orthorhombic SrSi6N8 (100) on tetragonal CuGaS2 (101) / ML-r2SCAN+rVV10 (remark: this method failed a lab check) / work of separation (WoS) 1.39 J m⁻²
hexagonal SrAg5 (11-21) on trigonal PtSe2 (0001) / ML-r2SCAN+rVV10 (remark: this method failed a lab check) / work of separation (WoS) 1.04 J m⁻²